A fitted model's guesses for known or invented materials.

ML-DFT (r2SCAN) run on tetragonal GeTa2Ga2 (space group P4/mbm) finished: absorption cross section per unit volume of a small sphere in water from 700 to 1350 nm = 4.42 μm²/μm³
ML-DFT (r2SCAN) run on ZnPt3 (space group C2/m) finished: absorption cross section per unit volume of a small sphere in water from 700 to 1350 nm = 3.22 μm²/μm³
ML-DFT (r2SCAN) run on rhombohedral hafnium nitride Hf3N (space group R-3c) finished: absorption cross section per unit volume of a small sphere in water from 700 to 1350 nm = 5.64 μm²/μm³
ML-DFT (r2SCAN) run on tetragonal Ca-Mg-Sn compound CaMg4Sn3 (space group P4/mmm) finished: absorption cross section per unit volume of a small sphere in water from 700 to 1350 nm = 1.52 μm²/μm³